Learned estimates of DFT results for real and hypothetical materials (not first-principles results):

Task: estimate the ML model of a dielectric-dependent hybrid + spin-orbit coupling result for the YSc0.25In0.75O3/KTaO3 heterojunction grown on PbTiO3(001) (remark: this method failed a lab check).
Answer: VBM of YSc0.25In0.75O3 relative to KTaO3 0.2 eV

Task: estimate the ML-r2SCAN+rVV10 with HSE06 band edges result for the cubic CaS(100)/monoclinic Y2SiO5(20-1) heterointerface.
Answer: VBM of CaS relative to Y2SiO5 2.0 eV

Q: What does ML-r²SCAN give for the (111) surface plane of HfCrSn2 (space group #65)?
A: The surface energy is 1.1 J m⁻².

Task: estimate the ML-r2SCAN+rVV10 result for non-crystalline Al2O3-MgO-La2O3-TiO2 (30.1 mol% Al2O3, 20.3 mol% La2O3 and 9 mol% TiO2, balance MgO) (remark: a learned potential made the glass).
Answer: E_form -3.3 eV atom⁻¹